Neural-network predictions for known or invented materials (not simulated directly)

Calculations on orthorhombic PbCuW₂O₇ (Pbcm, No. 57) with ML-r2SCAN+U yield an estimated smallest valence-to-conduction band separation at the same k-point of 0.97 eV.
Calculations on potassium sodium zinc oxide (KNaZn<sub>3</sub>O<sub>4</sub>) (Cm) with ML-r²SCAN yield an estimated smallest valence-to-conduction band separation at the same k-point of 1.74 eV.
With ML-HSE06, we obtain for K<sub>8</sub>Na<sub>6</sub>LiCuSi<sub>16</sub> (P2<sub>1</sub>/c) an estimated smallest valence-to-conduction band separation at the same k-point of 1.82 eV.
With ML-HSE06, we obtain for ordered Al<sub>0.75</sub>Ga<sub>0.25</sub>PO<sub>4</sub> (R3c) an estimated smallest valence-to-conduction band separation at the same k-point of 7.09 eV.
Calculations on potassium copper fluoride (KCuF<sub>3</sub>) (I4/mcm) with ML-HSE06 yield an estimated smallest valence-to-conduction band separation at the same k-point of 4.50 eV.
With ML-GW (G0W0 from r2SCAN), we obtain for CdAlPS (R3m) an estimated smallest valence-to-conduction band separation at the same k-point of 3.17 eV.
With ML-r2SCAN+rVV10, we obtain for C<sub>5</sub>H<sub>5</sub>CuY<sub>3</sub>O<sub>6</sub> (C2/c) an estimated smallest valence-to-conduction band separation at the same k-point of 1.82 eV.
With ML-r²SCAN, we obtain for strontium scandium tungsten nitride (Sr<sub>3</sub>ScWN<sub>5</sub>) (P2/c) an estimated smallest valence-to-conduction band separation at the same k-point of 1.88 eV.
With ML-HSE06, we obtain for SrMg(SO<sub>4</sub>)<sub>2</sub> (P-1) an estimated smallest valence-to-conduction band separation at the same k-point of 7.95 eV.
With ML-r2SCAN+rVV10, we obtain for CsAl<sub>6</sub>O<sub>2</sub>N<sub>5</sub> (I-42m) an estimated smallest valence-to-conduction band separation at the same k-point of 3.65 eV.
With ML-GW (G0W0 from r2SCAN), we obtain for Cu2MgO4 (I41/a) an estimated smallest valence-to-conduction band separation at the same k-point of 1.64 eV.
Calculations on francium gallium fluoride (Fr<sub>2</sub>GaF<sub>5</sub>) (P4/mmm) with ML-r²SCAN yield an estimated smallest valence-to-conduction band separation at the same k-point of 6.11 eV.
Calculations on MgAl2TeSe3 (R3m) with ML-HSE06 yield an estimated smallest valence-to-conduction band separation at the same k-point of 1.75 eV.
Calculations on KGa(SO<sub>4</sub>)<sub>2</sub> (C2/m) with ML-HSE06 yield an estimated smallest valence-to-conduction band separation at the same k-point of 6.90 eV.
Calculations on gallium chromium fluoride (GaCrF<sub>4</sub>) (I4/mcm) with ML-HSE06 yield an estimated smallest valence-to-conduction band separation at the same k-point of 3.38 eV.
Calculations on LuPO4 (I41/amd) with ML-r2SCAN+D4 yield an estimated smallest valence-to-conduction band separation at the same k-point of 7.01 eV.
Calculations on TlBa<sub>2</sub>YCu<sub>2</sub>O<sub>7</sub> (P4/mmm) with ML-HSE06 yield an estimated smallest valence-to-conduction band separation at the same k-point of 2.57 eV.
With ML-r²SCAN, we obtain for indium hafnium tantalum nitride (InHfTaN<sub>4</sub>) (P4<sub>1</sub>) an estimated smallest valence-to-conduction band separation at the same k-point of 1.16 eV.
Calculations on CsNa2Mg6Sb5 (Fm-3m) with ML-r2SCAN+rVV10 yield an estimated smallest valence-to-conduction band separation at the same k-point of 1.40 eV.
Calculations on Mn<sub>2</sub>(AsO<sub>4</sub>)Cl (P2<sub>1</sub>/m) with ML-HSE06 yield an estimated smallest valence-to-conduction band separation at the same k-point of 4.21 eV.
With ML-r2SCAN+rVV10, we obtain for GeSeS (P2<sub>1</sub>/c) an estimated smallest valence-to-conduction band separation at the same k-point of 2.13 eV.
With ML-r2SCAN+rVV10, we obtain for monoclinic MnC₆O₂N₆H₈ (C2/m, no. 12) an estimated smallest valence-to-conduction band separation at the same k-point of 2.61 eV.
With ML-r2SCAN+U, we obtain for Ba<sub>2</sub>VO(SO<sub>4</sub>)<sub>2</sub> (C2/c) an estimated smallest valence-to-conduction band separation at the same k-point of 2.84 eV.
With ML-r2SCAN+U, we obtain for strontium aluminum fluoride (Sr<sub>2</sub>AlF<sub>6</sub>) (P4<sub>2</sub>/mnm) an estimated smallest valence-to-conduction band separation at the same k-point of 1.20 eV.